# Learned estimates of DFT results for materials that may not exist

Within ML-r2SCAN meta-GGA, LaGe/AlGaN2(0001) is found to have an interfacial energy σ of 0.99 J/m².

Ta2Si on AlSb(001) was studied in ML-r2SCAN meta-GGA, where its interfacial energy σ equals 1.49 J/m².

Pt7Cu/6H-SiC(0001) was studied in ML-r2SCAN meta-GGA, where its interfacial energy σ equals -0.77 J/m².

TiH2/Ge(110) was studied in ML-r2SCAN meta-GGA, where its interfacial energy σ equals 1.08 J/m².

YIr2 on AlSb(001) was studied in ML-r2SCAN meta-GGA, where its interfacial energy σ equals 0.48 J/m².

Within ML-r2SCAN meta-GGA, NiB/H-terminated diamond(111) is found to have an interfacial energy σ of 0.80 J/m².

HfC on ZnO(0001) was studied in ML-r2SCAN meta-GGA, where its interfacial energy σ equals -3.82 J/m².

Hf2Ga/AlGaN2(000-1) was studied in ML-r2SCAN meta-GGA, where its interfacial energy σ equals -1.41 J/m².

Within ML-r2SCAN meta-GGA, Pt2Si/GaP(100) is found to have an interfacial energy σ of 0.84 J/m².

Within ML-r2SCAN meta-GGA, Ir2Si/AlGaN2(10-10) is found to have an interfacial energy σ of 1.53 J/m².

LaTe/α-Ga2O3(0001) was studied in ML-r2SCAN meta-GGA, where its interfacial energy σ equals -2.54 J/m².

FeB4/O-terminated diamond(110) was studied in ML-r2SCAN meta-GGA, where its interfacial energy σ equals -1.46 J/m².